Rough figures, taken from calculations and perturbed at random

With approximate HSE06, we obtain for N on the B sublattice and a single B atom replacing N side by side in h-BN in P63/mmc a distance of the +1/0 level below the conduction band of 4.61 eV.
With approximate HSE06, we obtain for fluorine substituting for oxygen paired with an oxygen vacancy in α-Al2O3 in R-3c a transition level below conduction band (+3/+2) of 5.12 eV.
Calculations on Sb on Si's site next to interstitial Cl in diamond cubic Si in Fd-3m with approximate HSE06 (remark: Sb_Si–Cl_i(+2) is lower with its parts further apart) yield an energy of the +2/0 transition below the conduction band bottom of 0.83 eV.
Calculations on W in place of one In atom beside Sn at an In site in InGaZnO4 in P2/m (an ordered alloy) with approximate HSE06 yield a CBM-referenced depth of ε(+3/+2) of 0.63 eV.
With approximate HSE06, we obtain for Ca on the Ga sublattice adjacent to the Be-on-Ga substitution in β-Ga2O3 in C2/m an energy of the 0/-1 transition below the conduction band bottom of 2.89 eV.
With approximate HSE06, we obtain for the La_Hf-Sr_Hf complex in polar orthorhombic HfO2 (remark: the host may rearrange around La_Hf–Sr_Hf(0)) a charge transition level (0/-1) below the conduction band minimum of 5.06 eV.
Calculations on the F_O-V_O pair in wurtzite BeO with approximate HSE06 yield a ε(+1/0) measured down from the conduction band edge of 2.98 eV.
With approximate HSE06, we obtain for a nearest-neighbor pair of sulfur replacing a carbon atom and oxygen at a carbon site in 4H-SiC (remark: O_C–S_C(+4) may not be converged) a charge transition level (+4/+2) below the conduction band minimum of 1.84 eV.